Estimated by a model fitted to DFT

crystal; case; functional; stabilization energy of the pair in Co_i(0) + Cu_i(+1) → Co_i–Cu_i(+1) [eV]
monoclinic HfO2; Cu at an interstitial site and the Co_i defect side by side; ML-predicted HSE06; 0.4